Machine-learning estimates, not calculations

With surrogate HSE06, we obtain for the V_O-Cu_i complex in monoclinic HfO2 [P21/c] a neutral-state association energy of 1.71 eV.